Approximate values from a learned model for real and hypothetical materials (not first-principles results).

ML-r2SCAN predicts that cubic Co₃Zr₇ (Im-3m) has a rigidity modulus of 37.4 GPa.
ML-r2SCAN+rVV10 with HSE06 band edges predicts that a N-for-Se substitution (NSe) in rhombohedral SnZnTeSe (R3m) (remark: further charges may be stable) has an ε(-1/0) − E_v of 0.03 eV.
ML-r2SCAN+rVV10 gives Se8SnBi6 (R-3) an intraband plasma frequency of 1.42 eV.
ML-r2SCAN+U+rVV10 and HSE06 gives triclinic CoSb₂S₂O₄F₁₂ (P-1) a clamped-ion dielectric permittivity ε(∞) of 2.19.
ML-r2SCAN+rVV10 predicts that tetragonal ScTe₄ (P4/mcc) has a rigidity modulus of 20.4 GPa.
ML-r2SCAN predicts that MgInAlTe4 (I-4) has a static relative permittivity of 9.7.
ML-r2SCAN+rVV10 gives hexagonal Zr₂InN(0001)/cubic BP(110) (remark: this method failed a lab check) a work of separation W_sep of 3.85 J/m2.
ML-RPBE gives the orthorhombic MgCoCl₄(010) surface (Cmmm) a ΔE_ads(OH) at the RPBE level of 1.57 eV.
ML-HSE06 gives a Fe-for-Ca substitution (FeCa) in monoclinic Ca₅Si₂N₆ (C2/m) (remark: further charges may be stable) an ε(0/+1) − E_v of 1.35 eV.
ML-r2SCAN gives rhombohedral Mn₆RuO₁₂ (R-3) (remark: without LO-TO splitting) a highest phonon wavenumber at q = 0 (without LO–TO splitting) of 691 1/cm.
ML-HSE06 gives Er incorporated on the Ag sublattice in AgInSeS (Cc, monoclinic) (remark: further charges may be stable; 4f levels left out) an ε(0/+1) − E_v of 1.24 eV.
an ML model of a learned potential gives amorphous Si18Se68S14 a mass density ρ_m of 3.25 g/cm^3.
ML-r2SCAN+rVV10 gives amorphous Ge₄₈Te₄₄Mg₈ (remark: a learned potential made the glass) a material density of 5.31 g/cm^3.
ML-HSE06 predicts that Cs4Rb2Ca3Hg3F18 (Fm-3m) has a predicted bandgap energy of 4.94 eV.
ML-r2SCAN predicts that triclinic KLi₄CeTi₂F₁₇ (P1) has a static relative permittivity of 8.8.
ML-r2SCAN predicts that a neutral Pd monovacancy (VPd) in orthorhombic HfPd₃Zn₂ (Cmmm) (Pd-rich conditions) has an E_form of 2.01 eV.
ML-r2SCAN+rVV10 gives amorphous As₄₃Se₃₂Sb₂₅ (remark: a learned potential made the glass) a Young's modulus of 22.7 GPa.
ML-HSE06 gives the monoclinic Cd₅SnO₄Cl₆(001) surface (C2/c) (from the bulk band edges) an ionisation energy of 8.35 eV.
ML-r2SCAN+rVV10 with HSE06 band edges gives the Au(110)/ML GeS contact (remark: this method failed a lab check) an electron Schottky barrier of 1.02 eV.
ML-r2SCAN+rVV10 gives cubic Li(100)/hexagonal AlN(10-10) (remark: this method failed a lab check) a work of separation W_sep of 1.68 J/m2.
ML-r2SCAN with HSE06 band edges gives a TiB/Ga₂AsSb(001) stack (remark: this method failed a lab check) an electron Schottky barrier of 0.09 eV.
ML-r2SCAN gives rhombohedral Ca₂Rh₃Cu (R-3m) (remark: without LO-TO splitting) a highest phonon wavenumber at q = 0 (without LO–TO splitting) of 273 1/cm.
ML-r2SCAN+rVV10 predicts that Ca(001) bonded to CeO₂(110) (remark: this method failed a lab check) has a work of separation W_sep of 2.40 J/m2.
ML-r2SCAN+rVV10 gives In(101) bonded to ReB₂(10−10) (remark: this method failed a lab check) a work of separation W_sep of 2.55 J/m2.
ML-r2SCAN gives CsNbO2 (P63/mmc) (temperature: 300) an isotropic average of the lattice thermal conductivity tensor at 300 K without isotopic disorder (phonon Boltzmann equation, r2SCAN meta-GGA) of 19.3 W/(m·K).
ML-r2SCAN gives the cubic ordered Ba₀.₂₅Sr₀.₇₅Ga₂Te₄(110) surface (I2₁3) a γ_surf of 0.33 J/m2.
ML-r2SCAN+rVV10 on a learned potential's paths predicts that Sr diffusing interstitially in cubic Sr₄P₂Te (Fd-3m) (ion charge: 3, path: the easiest) has an E_m of 0.73 eV.
ML-HSE06 predicts that amorphous Mg70Si19Ti11 oxynitride with 33% N (remark: a learned potential made the glass) has a predicted band gap including tail states of 3.53 eV.
ML-r2SCAN+rVV10 gives rhombohedral ZnBiSbTe (R3m) a B_0 of 40.5 GPa.
ML-r2SCAN+rVV10 with HSE06 band edges predicts that a Li-for-Zn substitution (LiZn) in monoclinic MgZn₂Te₃ (Cc) (at the defect's most favorable μ limit) (remark: further charges may be stable) has a formation energy with the Fermi level at midgap of -0.10 eV.
ML-r2SCAN gives tetragonal Ti₂NiPt (P4/mmm) a formation enthalpy of -0.66 eV/atom.
ML-r2SCAN on a learned potential's paths gives migration of the Mg vacancy in monoclinic MgSiO₃ (C2/c) (ion charge: 2, path: the easiest) an E_m of 1.39 eV.